Estimates from a network trained on simulations for known or invented materials (not simulated directly).

crystal  theory  remark  energy of formation ΔE_f [eV per atom]
amorphous Al67Nb24Si9 oxide  ML-r2SCAN+rVV10  a learned potential made the glass  -3.1
non-crystalline Se-Ge-As (35 at.% Ge and 10 at.% As, balance Se)  ML-r2SCAN+rVV10  a learned potential made the glass  -0.1
a-Zr-Co-Cu (27 at.% Co and 7 at.% Cu, balance Zr)  ML-r²SCAN  a learned potential made the glass  0.0
non-crystalline SiYScON (16.6 at.% Si, 15.3 at.% Y, 10.6 at.% Sc, 28.8 at.% O and 28.8 at.% N)  ML-r2SCAN+rVV10  a learned potential made the glass  -2.5
non-crystalline SiAlON (30.1 at.% Si, 4.5 at.% Al, 62.1 at.% O and 3.3 at.% N)  ML-r2SCAN+rVV10  a learned potential made the glass  -2.9
amorphous Se93Ta7 oxide  ML-r2SCAN+rVV10  a learned potential made the glass  -1.2
non-crystalline Si-P-B (28 at.% P and 26 at.% B, balance Si)  ML-r²SCAN  a learned potential made the glass  0.1
non-crystalline zinc gallium aluminum oxide (Ga/(Zn+Ga+Al) = 0.28, Al/(Zn+Ga+Al) = 0.07)  ML-r2SCAN+rVV10  a learned potential made the glass  -1.8
non-crystalline tin indium zirconium germanium oxide (In/(Sn+In+Zr+Ge) = 0.35, Zr/(Sn+In+Zr+Ge) = 0.12, Ge/(Sn+In+Zr+Ge) = 0.04)  ML-r2SCAN+rVV10  a learned potential made the glass  -2.0
non-crystalline zirconium phosphorus bismuth oxide (P/(Zr+P+Bi) = 0.27, Bi/(Zr+P+Bi) = 0.06)  ML-r2SCAN+rVV10  a learned potential made the glass  -3.2
non-crystalline B0.754N0.246:H (31 at.% H, ρ = 2.096 g/cm³)  ML-r2SCAN+rVV10  a learned potential made the glass  -0.2
non-crystalline boron niobium bismuth oxide (Nb/(B+Nb+Bi) = 0.42, Bi/(B+Nb+Bi) = 0.07)  ML-r2SCAN+rVV10  a learned potential made the glass  -2.6